Predictions of a model fitted to DFT (not first-principles results)

CeGe3N5 in P212121 was studied in ML-r2SCAN, where its negative ratio of transverse to axial strain equals 0.285. Within ML-r2SCAN, CrPt6Rh5 in #71 is found to have a negative ratio of transverse to axial strain of 0.298.